| Crystal | Space group | Case | Method | Remark | Result |
|---|---|---|---|---|---|
| Be4 Hg1 Te5 | I$\bar{4}$ | hydrogen at an interstitial site (H$_\text{i}$) | an ML model of the study of a defect (r2SCAN+rVV10, against HSE06's band edges) | further charges may be stable | defect's formation energy in mid-gap, under the growth that favours it 1.71 eV |
| K1 Mo1 Te2 | P$\bar{1}$ | missing tellurium atom (VTe), defect formation energy minimized over growth conditions | ML-r2SCAN+rVV10 with HSE06 band edges | further charges may be stable | formation energy with Fermi level in mid gap 2.02 eV |
| As7 Ga8 Sb1 | F$\bar{4}$3m | carbon at the antimony position (CSb), defect formation energy minimized over growth conditions | ML-r2SCAN with HSE06 band edges | further charges may be stable | formation energy with Fermi level in mid gap 0.96 eV |
| Ba2 Mg1 O6 W1 | Fm$\bar{3}$m | potassium at the barium position (KBa), defect formation energy minimized over growth conditions | ML-r2SCAN with HSE06 band edges | further charges may be stable | formation energy with Fermi level in mid gap 0.06 eV |
| Bi2 Mg1 Se4 | R$\bar{3}$m | fluorine at the selenium position (FSe), defect formation energy minimized over growth conditions | ML-r2SCAN+rVV10 with HSE06 band edges | further charges may be stable | formation energy with Fermi level in mid gap 1.12 eV |
| Ca2Hf7O16 | R-3 | Al on Hf's site, in the growth that favours it most | ML-r2SCAN with HSE06 band edges | further charges may be stable | formation energy with Fermi level in mid gap 0.39 eV |
| Ge1 Sn3 Te4 | R3m | phosphorus at an interstitial site (P$_\text{i}$) | an ML model of the study of a defect (r2SCAN+rVV10, against HSE06's band edges) | further charges may be stable | defect's formation energy in mid-gap, under the growth that favours it 1.58 eV |
| Cs4 S5 Te1 | P2$_1$/m | missing sulfur atom (VS), defect formation energy minimized over growth conditions | ML-r2SCAN with HSE06 band edges | further charges may be stable | formation energy with Fermi level in mid gap 0.41 eV |